Properties predicted by machine learning for materials that may not exist (not simulated directly):

Calculations on CoMoC$_2$N$_4$O$_2$ (space group P$\bar{1}$) with ML-r2SCAN+U yield an E(lowest non-FM order) − E(FM) of -5 meV per magnetic atom.
With ML-r2SCAN+rVV10 and r2SCAN, we obtain for bismuth(III) chloride (space group C2/m) an electron polaron mass of 1.55 m₀.
Calculations on Rb$_3$K$_5$Br$_8$ (space group R$\bar{3}$m) with ML-r2SCAN+SOC yield a valence-band spin-splitting coefficient α of 0.0000 eV Å.
Calculations on Rb$_2$FeGeO$_4$ (space group C222$_1$) with ML-r2SCAN+U yield a largest atom-resolved magnetic moment of 3.36 Bohr magnetons.